Estimates, from a fitted model

Columns: ML-estimated bulk modulus K [GPa]; ML-estimated formation enthalpy per atom [eV per atom]; ML-estimated Debye temperature [K]; ML-estimated H_V [GPa]
BaFe2As1.4P0.6: 72, -0.70, 325, 4.18
ZnGeSb2: 57, -0.08, 259, 4.04
GeFe2: 155, -0.08, 362, 4.77
Zr2NC (P63/mmc, #194): 239, -1.58, 681, 21.2
VSeCl: 29.7, -1.22, 223, 2.52
Zr2.86N3.21O0.79: 221, -2.16, 554, 18.8
SrZn(CO3)2: 86, -2.11, 438, 3.91
Ba2P3Se9: 22.8, -0.87, 165, 1.45